Surrogate-model predictions

At the ML-estimated r²SCAN+rVV10 level, SrSn(111) (Cmcm)/NaI(100) (Fm-3m) (remark: this method failed a lab check: work of separation) shows a work of separation of 0.3 J/m².
According to ML-estimated r²SCAN+rVV10, Co<sub>2</sub>AlSi<sub>2</sub>(01-11) (P-3m1)/Bi<sub>2</sub>Ti<sub>4</sub>O<sub>11</sub>(201) (C2/c) (remark: this method failed a lab check: work of separation) has a work of separation of 1.36 J/m².
According to ML-estimated r²SCAN+rVV10, LaRu<sub>2</sub>(100) (Fd-3m)/AlP(100) (F-43m) (remark: this method failed a lab check: work of separation) has a work of separation of 3.61 J/m².
According to ML-estimated r²SCAN+rVV10, LaNi<sub>2</sub>(111) (Fd-3m)/Cr<sub>3</sub>C(010) (Pnma) has a work of separation of 3.57 J/m².
At the ML-estimated r²SCAN+rVV10 level, Mo(100) (Im-3m)/RbCaF<sub>3</sub>(110) (Pm-3m) (remark: this method failed a lab check: work of separation) shows a work of separation of 0.93 J/m².
According to ML-estimated r²SCAN+rVV10, P63/mmc Tl(0001) on R-3m KSmS2(0001) (remark: this method failed a lab check: work of separation) has a work of separation of 0.33 J/m².
According to ML-estimated r²SCAN+rVV10, RbTmS<sub>2</sub>(0001) (R-3m)/PbTi<sub>3</sub>O<sub>7</sub>(001) (P2<sub>1</sub>/m) has a work of separation of 0.71 J/m².
According to ML-estimated r²SCAN+rVV10, BaZrN<sub>2</sub>(001) (P4/nmm)/CdO(100) (Fm-3m) has a work of separation of 0.97 J/m².
According to ML-estimated r²SCAN+rVV10, MoO<sub>2</sub>(100) (P4<sub>2</sub>/mnm)/CuBSe<sub>2</sub>(110) (I-42d) (remark: this method failed a lab check: work of separation) has a work of separation of 1.11 J/m².
According to ML-estimated r²SCAN+rVV10, ZrIr<sub>3</sub>(100) (Pm-3m)/ZnSe(110) (F-43m) (remark: this method failed a lab check: work of separation) has a work of separation of 2.13 J/m².
At the ML-estimated r²SCAN+rVV10 level, the Si-terminated V<sub>3</sub>Si(111)–Cu(001) interface (remark: this method has passed no lab check, and failed one on pairs that react) shows a work of separation of 3.33 J/m².
According to ML-estimated r²SCAN+rVV10, CaSnO<sub>3</sub>(010) (Pnma)/PdSe<sub>2</sub>(001) (Pbca) has a work of separation of 0.71 J/m².
At the ML-estimated r²SCAN+rVV10 level, P63/mcm Zr5Si3(0001) on Amm2 La4O4Se3(100) (remark: this method failed a lab check: work of separation) shows a work of separation of 1.6 J/m².
According to ML-estimated r²SCAN+rVV10, CoAl(110) (Pm-3m)/Mo<sub>5</sub>Si<sub>3</sub>(110) (I4/mcm) has a work of separation of 4.01 J/m².
According to ML-estimated r²SCAN+rVV10, Bi<sub>2</sub>Ir<sub>2</sub>O<sub>7</sub>(111) (Fd-3m)/FePt(101) (P4/mmm) has a work of separation of 2.07 J/m².
At the ML-estimated r²SCAN+rVV10 level, Pd<sub>3</sub>Sn(111) (Pm-3m)/TaSi<sub>2</sub>(0001) (P6<sub>4</sub>22) shows a work of separation of 3.48 J/m².
According to ML-estimated r²SCAN+rVV10, CdS(111)A (F-43m)/Na<sub>2</sub>Se(111) (Fm-3m) has a work of separation of 0.67 J/m².
According to ML-estimated r²SCAN+rVV10, Ga<sub>2</sub>O<sub>3</sub>(0001) (R-3c)/Ag<sub>2</sub>SO<sub>4</sub>(001) (Fddd) has a work of separation of 0.87 J/m².
At the ML-estimated r²SCAN+rVV10 level, TaGe<sub>2</sub>(0001) (P6<sub>2</sub>22)/C(0001) (P6<sub>3</sub>/mmc) shows a work of separation of 0.74 J/m².
At the ML-estimated r²SCAN+rVV10 level, Pt(001) on OsB2(110) (ruthenium diboride structure) (remark: this method has passed no lab check, and failed one on pairs that react) shows a work of separation of 4.46 J/m².
According to ML-estimated r²SCAN+rVV10, P-3m1 La2O2Se(0001) on R-3m CsICl2(11-20) has a work of separation of 0.34 J/m².
At the ML-estimated r²SCAN+rVV10 level, FeBO<sub>3</sub>(0001) (R-3c)/CaCd<sub>2</sub>As<sub>2</sub>(10-11) (P-3m1) shows a work of separation of 1.16 J/m².
According to ML-estimated r²SCAN+rVV10, BeF<sub>2</sub>(10-10) (P3<sub>1</sub>21)/AlN(10-10) (P6<sub>3</sub>mc) has a work of separation of 2.26 J/m².
According to ML-estimated r²SCAN+rVV10, SrTl(111) (Pm-3m)/Ni<sub>3</sub>Se<sub>2</sub>(10-11) (R32) has a work of separation of 1.35 J/m².
According to ML-estimated r²SCAN+rVV10, CuAu<sub>3</sub>(100) (Pm-3m)/MnO(100) (Fm-3m) (remark: this method failed a lab check: work of separation) has a work of separation of 1.28 J/m².
According to ML-estimated r²SCAN+rVV10, CaCl<sub>2</sub>(110) (Pnnm)/Cu<sub>2</sub>HgSiTe<sub>4</sub>(001) (I-42m) has a work of separation of 0.32 J/m².
At the ML-estimated r²SCAN+rVV10 level, the MgO(110)–La(001) interface (remark: this method failed a lab check: a work of adhesion's change between two substrates) shows a work of separation of 1.86 J/m².
At the ML-estimated r²SCAN+rVV10 level, P-3m1 Sc2C(0001) on P63/mmc Zr2InN(0001) shows a work of separation of 3.35 J/m².
According to ML-estimated r²SCAN+rVV10, HfRu(110) (Pm-3m)/Na<sub>2</sub>Se(111) (Fm-3m) (remark: this method failed a lab check: work of separation) has a work of separation of 0.66 J/m².
According to ML-estimated r²SCAN+rVV10, Cmc21 WP2(010) on Pmmn Ag3Sn(001) has a work of separation of 1.3 J/m².
According to ML-estimated r²SCAN+rVV10, P63/mmc MoS2(0001) on R-3m KDyS2(0001) has a work of separation of 0.24 J/m².
At the ML-estimated r²SCAN+rVV10 level, Fd-3m YIr2(100) on Pnnm PtGe2(110) shows a work of separation of 3.12 J/m².